ML estimates (not first-principles results)

With ML-r2SCAN meta-GGA, we obtain for a-Zn0.53In0.26Pb0.21O1.13 (remark: a learned potential made the glass) a static dielectric constant of 16.1.
Calculations on amorphous Ni56La26Zr18 oxide with ML-r2SCAN meta-GGA (remark: a learned potential made the glass) yield a static dielectric constant of 19.2.